These calculated values have been blurred a little, so none is exact.

The value we adopt for the approximate DFT (r2SCAN) top of the highest hop in which the guest moves of Cl migration by the vacancy mechanism in GeO2 (P42/mnm, rutile, on O's site, paired with a vacancy of O, charge +3) (remark: The guest and the vacancy have formal charges of one sign, so they may repel, and be kept together only by the definition) is 0.6 eV.
Property: top of the highest hop in which the guest moves; system: vacancy-mediated Sn diffusion on the Zr sublattice in ZrO2 (P21/c, monoclinic, 4- charge state); approximate hybrid DFT (HSE06) value: about 2.46 eV.
For the top of the highest hop in which the guest moves for vacancy-mediated Co diffusion on the Au sublattice in Au (Fm-3m, fcc), the approximate DFT (r2SCAN) value is 0.68 eV.
Question: For vacancy-mediated S diffusion on the O sublattice in SiO2 (P3221, α-quartz, neutral charge state) (remark: At the highest saddle the closed shell isn't the lowest electronic state), what is the top of the highest hop in which the guest moves in approximate DFT (r2SCAN)? Answer: 3.66 eV.
Here the top of the highest hop in which the guest moves for Hf migration by the vacancy mechanism in ZrO2 (P21/c, monoclinic, on Zr's site, paired with a vacancy of Zr, charge -4) is given by approximate DFT (r2SCAN) as 2.03 eV.
The top of the highest hop in which the guest moves for vacancy-mediated O diffusion on the N sublattice in Si3N4 (P63/m, β-phase, 2+ charge state) (remark: At the highest saddle the closed shell isn't the lowest electronic state), according to approximate hybrid DFT (HSE06), is about 4.9 eV.
Result for Al migration by the vacancy mechanism in ZrO2 (P42/nmc, tetragonal, on Zr's site, paired with a vacancy of Zr, charge -5) (remark: The guest and the vacancy have formal charges of one sign, so they may repel, and be kept together only by the definition; With this defect the whole of the smaller supercell can distort from the tetragonal structure, and fall in r2SCAN by 0.8 eV; The lowest form's or the saddle's largest moves, in the smaller cell and then in HSE06, add up to over 0.8 Å, so HSE06's value is less sure), approximate DFT (r2SCAN) level, top of the highest hop in which the guest moves: about 2.30 eV.
Approximate DFT (r2SCAN) predicts the top of the highest hop in which the guest moves for vacancy-mediated Ge diffusion on the C sublattice in C (Fd-3m, diamond-cubic, 2- charge state) to be 8.26 eV.
The table lists the approximate hybrid DFT (HSE06) top of the highest hop in which the guest moves for vacancy-mediated La diffusion on the Hf sublattice in HfO2 (Pca21, polar orthorhombic, 5- charge state) (remark: The r2SCAN search in 96 sites also met a path whose top is at only about 2.7 eV) as about 3.50 eV.
The approximate DFT (r2SCAN) functional places the top of the highest hop in which the guest moves for vacancy-mediated Ge diffusion on the Al sublattice in AlN (P63mc, wurtzite, 2- charge state) at about 1.90 eV.
What does approximate hybrid DFT (HSE06) give for the top of the highest hop in which the guest moves of vacancy-mediated Be diffusion on the Ga sublattice in GaSb (F-43m, zinc-blende, 4- charge state) (remark: The guest and the vacancy have formal charges of one sign, so they may repel, and be kept together only by the definition)? 1.70 eV.
Estimated top of the highest hop in which the guest moves for vacancy-mediated S diffusion on the As sublattice in AlAs (F-43m, zinc-blende, 2+ charge state) (remark: The guest and the vacancy have formal charges of one sign, so they may repel, and be kept together only by the definition) (approximate hybrid DFT (HSE06)): 2.10 eV.
The approximate hybrid DFT (HSE06) functional places the top of the highest hop in which the guest moves for Cu migration by the vacancy mechanism in CdTe (F-43m, zinc-blende, on Cd's site, paired with a vacancy of Cd, charge -2, unpaired electrons: 1) at about 0.4 eV.
As for N migration by the vacancy mechanism in LaAlO3 (R-3c, rhombohedral, on O's site, paired with a vacancy of O, charge +1), the top of the highest hop in which the guest moves with approximate hybrid DFT (HSE06) comes out at 1.77 eV.
Modelling vacancy-mediated Al diffusion on the Ti sublattice in TiN (Fm-3m, rock-salt) (remark: The lowest form has the vacancy as far from the guest as the definition allows, so they may repel, and be kept together only by the definition) with approximate DFT (r2SCAN), one finds that the top of the highest hop in which the guest moves is about 2.86 eV.
The short answer is that the approximate DFT (r2SCAN) top of the highest hop in which the guest moves for vacancy-mediated Cu diffusion on the Ni sublattice in NiSi2 (Fm-3m, fluorite-type) (remark: In r2SCAN the search met a form with two or more host atoms on other elements' sites, 2.9 eV under the path's top) is about 2.62 eV.
